Formula & Method & Remark & Result \\
\hline
In0.5625Ga0.4375As/AlAs0.75Sb0.25 heterostructure, strained to InP (110) & ML-HSE06 + SOC & this method failed a lab check & electron barrier from In0.5625Ga0.4375As into AlAs0.75Sb0.25 0.82 eV \\
GaP/MgSe0.6875Te0.3125 on InP(001) & ML-HSE06 + SOC & this method failed a lab check & electron barrier from GaP into MgSe0.6875Te0.3125 0.75 eV \\